Surrogate-model predictions for possibly hypothetical materials

Calculations on Zn5Te3 (P4/nmm) with ML-r2SCAN+rVV10 yield a density of 6.04 g/cm³. Calculations on C$_{24}$H$_{22}$Br$_6$N$_4$O$_2$Pt (P$\bar{1}$) with ML-r2SCAN+rVV10 yield an elastic constant (C13) of 11 GPa. Calculations on Sn$_3$Ir$_{12}$V (P4/mmm) with ML-r2SCAN yield a resistivity times mean free path of 18.0 ×10⁻¹⁶ Ω m². With ML-r2SCAN, we obtain for GaAl$_2$BAs$_4$ (I$\bar{4}$2m) a largest shear d of 2.13 pC/N.